Machine-learning estimates, not calculations

compound; case; functional; activation energy for migration [eV]
SiC; mobile interstitial Ni, q = +1, 4H; ML-predicted HSE06; 1.61